formula  space group  system  theory  remark  result
MgIn2O4  Fd-3m  interstitial Cl  an ML model of the study of a defect (r2SCAN, against HSE06's band edges)  further charges may be stable  defect formation energy E_f (EF at midgap, most favorable chemical potentials) 4.14 eV
Nb3NiSi2  P2_1/m  -  ML-r2SCAN meta-GGA  -  modulus of elasticity in shear 113 GPa
Sr-terminated SrHfO3 (010)/Cu (111) interface  -  -  ML-r2SCAN+rVV10  this method failed a lab check  W_sep 0.93 J/m2
ZnCrN2  I-42d  -  ML-r2SCAN meta-GGA  -  Drude plasma frequency 0.87 eV
C4H8Cl2NpO3  C2/c  -  ML-r2SCAN+rVV10  -  me* 21.4 m_e
Hf3NbC3N  Pm-3m  neutral nitrogen monovacancy, N-rich growth conditions  ML-r2SCAN meta-GGA  -  E_form 3.03 eV
Ag  Fm-3m  dilute Sn solute  ML-r2SCAN meta-GGA  -  enthalpy of dissolution of the solute from its elemental form 0.04 eV
B4BaS7  Pmn2_1  -  ML-r2SCAN+rVV10  -  formation energy -0.86 eV per atom
Cd2ZnTe3  Imm2  tellurium-on-cadmium antisite  ML-r2SCAN+rVV10 with HSE06 band edges  further charges may be stable  trap level Et − Ev (+1/0) 0.43 eV
melt-quenched amorphous Ge19S42Sb39  -  -  ML-r2SCAN+D3  a learned potential made the glass  estimated bandgap without tail states 1.32 eV
AgNbO3/PbTiO3 on PbTiO3(001)  -  -  an ML model of a dielectric-dependent hybrid + SOC  this method failed a lab check  CBO (PbTiO3 − AgNbO3) 0.46 eV
monolayer MoSe2 on a VS2 electrode  -  -  ML-r2SCAN+rVV10  -  work of adhesion W_adh for rigid separation 0.35 J/m2
Ba2ZrS4 (110) on a Rb2O (110) substrate  -  -  ML-r2SCAN+rVV10  this method failed a lab check  W_sep 0.80 J/m2
La4PdS9  P4/m  -  ML-r2SCAN+rVV10  -  bulk elastic modulus 76 GPa
Ca8Hg3MoO12  P1  -  ML-HSE06 hybrid DFT  -  estimated energy gap 1.35 eV
Au3AsSe  Pmc21  -  ML-r2SCAN meta-GGA  -  Drude plasma frequency 2.53 eV
SnO2 (110)/K (110) interface  -  -  ML-r2SCAN+rVV10  this method failed a lab check  W_sep 1.50 J/m2
Cs2Te2  P6_3/mmc  -  ML-r2SCAN meta-GGA  -  optical permittivity ε_opt 4.27
V5Cr4Mn  P4/mmm  (001)-oriented surface  ML-r2SCAN meta-GGA  -  specific surface energy 2.45 J/m2
SrNb2O6  P63/mcm  -  ML-HSE06 hybrid DFT  -  formation energy -2.94 eV per atom
Ca3MoO6  C2/m  -  ML-r2SCAN meta-GGA  -  bulk elastic modulus 127 GPa
SrGa8Sb3  R3m  -  ML-r2SCAN meta-GGA  -  bulk elastic modulus 44.4 GPa
SrF2 (111)/Cd (0001) interface  -  -  ML-r2SCAN+rVV10 with HSE06 band edges  -  Schottky barrier to the conduction band 3.25 eV
Sc3N3GeSi2  P21/m  -  ML-r2SCAN meta-GGA  -  Drude plasma frequency 3.55 eV
Ba6Y4Si9Cl4O27  P-4n2  (111)-oriented surface  ML-r2SCAN+rVV10  -  specific surface energy 1.10 J/m2
Bi8O3S9  P-3  neutral O vacancy, O-rich  ML-r2SCAN+rVV10  -  E_form 3.24 eV
CeAg4Ga2  P-3  (12-31)-oriented surface  ML-r2SCAN meta-GGA  -  electron work function 3.86 eV
SrZnTi2O6  C2/c  -  ML-r2SCAN meta-GGA  -  hole effective mass 2.81 m_e
CdZnTe2 (100) [zincblende (110)] grown on TiPtGe (100), coincidence cell 3  -  -  ML-r2SCAN+rVV10 with HSE06 band edges  -  VBO (CdZnTe2 − TiPtGe) -0.61 eV
Ca4Al2Si2O11  C2  -  ML-DD-r2SCANH  -  estimated energy gap 8.32 eV
P solute in Ru at 850 K  -  -  ML-r2SCAN meta-GGA  -  grain boundary segregation free energy -1.39 eV
La6MgAg5  Fm-3m  -  ML-r2SCAN meta-GGA  -  formation energy -0.21 eV per atom